Surrogate-model predictions

Calculations on Pnna GeAsSe(001) with an I4/mcm Fe2B(001) overlayer with ML-estimated r2SCAN+rVV10 (remark: this method failed a lab check: work of separation) yield a work of separation W_sep of 1.4 J m-2.